Surrogate-model predictions

| Formula | Space group | System | Method | Remark | Result |
|---|---|---|---|---|---|
| alpha-Al2O3 | No. 167 | pair made of substitutional yttrium on the aluminum site and iron in an interstitial position | ML-estimated HSE06 hybrid DFT | - | binding energy (positive if they attract) (Fermi level at the valence band's top) -0.12 eV |
| zinc-blende AsGa | - | pair made of substitutional bromine on the arsenic site and sodium in an interstitial position | estimated HSE06 hybrid DFT | - | binding energy (positive if they attract) (Br_As(0) + Na_i(+1) + 2 e⁻ → Br_As–Na_i(-1)) 0.24 eV |
| baddeleyite-type HfO2 | - | pair made of substitutional tungsten on the hafnium site and cobalt in an interstitial position | estimated HSE06 hybrid DFT | shallow levels aren't counted | transition level above valence band (+1/0) 4.02 eV |
| 4H-CSi | - | pair made of substitutional boron on the silicon site and nitrogen in an interstitial position | estimated HSE06 hybrid DFT | - | binding energy (positive if they attract) (B_Si(0) + N_i(+1) → B_Si–N_i(+1)) 2.83 eV |
| diamond cubic Si | - | pair made of a substitutional chlorine impurity and oxygen in an interstitial position | ML-estimated HSE06 hybrid DFT | - | binding energy (positive if they attract) (Cl_Si(+2) + O_i(0) → Cl_Si–O_i(+2)) 0.64 eV |
| monoclinic O2Zr | No. 14 | pair made of substitutional gallium on the oxygen site and an oxygen vacancy | ML-predicted HSE06 hybrid DFT | shallow levels aren't counted | transition level above valence band (+3/+2) 2.57 eV |
| wurtzite GaN | P63mc | Cu on Ga's site next to Na on Ga's site | ML-HSE06 hybrid DFT | shallow levels aren't counted | transition level above valence band (0/-1) 0.83 eV |